These calculated values have been blurred a little, so none is exact

Crystal & Symmetry & System & Functional & Remark & Result \\
\hline
HfZrO$_4$ & Pc & Ti on the Hf site neighboring La on the Hf site (Ti$_{Hf}$–La$_{Hf}$), compositionally ordered alloy & approximate HSE06 & - & transition level above valence band (-2/-3) 5.45 eV \\
monoclinic HfO2 & P21/c & Nb on Hf's site & approximate HSE06 & - & transition level above valence band (+1/0) 3.36 eV \\
corundum (Al$_2$O$_3$) & - & O interstitial neighboring an O interstitial (O$_{i}$–O$_{i}$) & approximate HSE06 & - & transition level above valence band (+1/0) 1.24 eV \\
GaN & - & Mn on the Ga site (Mn$_{Ga}$) & approximate HSE06 & - & transition level above valence band (+1/0) 0.93 eV \\
4H-SiC & - & interstitial H neighboring vanadium on the Si site & approximate HSE06 & - & transition level above valence band (+1/0) 1.68 eV \\
monoclinic ZrO$_2$ & - & O vacancy neighboring Ca on the Zr site (V$_{O}$–Ca$_{Zr}$) & approximate HSE06 & the host may rearrange around Ca_Zr–v_O(+2); a lower state of Ca_Zr–v_O(+2) may be missing & transition level above valence band (+2/0) 0.86 eV \\
monoclinic Ga$_2$O$_3$ & - & Ti on the Ga site neighboring Li on the Ga site (Ti$_{Ga}$–Li$_{Ga}$) & approximate HSE06 & - & transition level above valence band (+2/+1) 0.42 eV \\
α-quartz SiO$_2$ & P3$_2$21 & C on the Si site neighboring C on the O site (C$_{Si}$–C$_{O}$) & approximate HSE06 & - & transition level above valence band (+2/+1) 1.76 eV \\